Surrogate-model predictions

[ML-r²SCAN+rVV10] W-ended tungsten carbide (0001) with a gallium(010) overlayer (remark: this method has passed no lab check, and failed one on pairs that react): work of interfacial separation per unit area = 3.57 J m⁻²
[ML-r²SCAN+rVV10] Fm-3m AcH2(110) on F-43m CdSe(100) (remark: this method failed a lab check: work of separation): interface separation energy = 1.45 J m⁻²
[ML-r²SCAN+rVV10] α-silicon nitride-type silicon nitride (10−10) with a CuPd(110) overlayer (remark: this method failed its lab check): work of interfacial separation per unit area = 2.3 J m⁻²
[ML-r²SCAN+rVV10] lead tungstate (001) with a copper(111) overlayer (remark: this method failed a lab check: a work of adhesion's change between two substrates): work of interfacial separation per unit area = 0.8 J m⁻²
[ML-r²SCAN+rVV10] hafnium oxide (110) [Pca2₁] covered by Pt₂B(0001) [P6₃/mmc] (remark: this method failed a lab check: work of separation): interface separation energy = 1.59 J m⁻²
[ML-r²SCAN+rVV10] thorium disulfide (001) [Pnma] covered by rhenium(0001) [P6₃/mmc] (remark: this method failed a lab check: work of separation): interface separation energy = 2.39 J m⁻²
[ML-r²SCAN+rVV10] bismuth vanadate (010) [Pbcn] covered by scandium diboride (11-20) [P6/mmm] (remark: this method failed a lab check: work of separation): interface separation energy = 2.19 J m⁻²
[ML-r²SCAN+rVV10] Na(110) on AlF3(10−10) (rhombohedral trifluoride structure) (remark: this method failed a lab check: a work of adhesion's change between two substrates): work of interfacial separation per unit area = 0.84 J m⁻²
[ML-r²SCAN+rVV10] Im-3m Ta(110) on I41/amd ScVO4(101) (remark: this method failed a lab check: work of separation): interface separation energy = 2.57 J m⁻²
[ML-r²SCAN+rVV10] strontium molybdate (001) with a hafnium(0001) overlayer (remark: this method failed a lab check: a work of adhesion's change between two substrates): work of interfacial separation per unit area = 2.26 J m⁻²
[ML-r²SCAN+rVV10] thallium antimony telluride (0001) [R-3m] covered by Nb₃Te(111) [Pm-3n] (remark: this method failed a lab check: work of separation): interface separation energy = 1.57 J m⁻²
[ML-r²SCAN+rVV10] potassium peroxide (110) [Cmce] covered by sodium iodide (100) [Fm-3m]: interface separation energy = 0.35 J m⁻²
[ML-r²SCAN+rVV10] KPrS₂(10-14) [R-3m] covered by magnesium oxide (100) [Fm-3m]: interface separation energy = 0.41 J m⁻²
[ML-r²SCAN+rVV10] ScAlN₂(100) [Pmc2₁] [wurtzite (11-20)] covered by beryllium(10-10) [P6₃/mmc] (remark: this method failed a lab check: work of separation): interface separation energy = 2.03 J m⁻²
[ML-r²SCAN+rVV10] rubidium iodide (110) [Fm-3m] covered by HZO(001) [P-1] [baddeleyite (001)]: interface separation energy = 0.38 J m⁻²
[ML-r²SCAN+rVV10] rhodium trifluoride (10-14) [R-3c] covered by NbIr(101) [P4/mmm] (remark: this method failed a lab check: work of separation): interface separation energy = 3.41 J m⁻²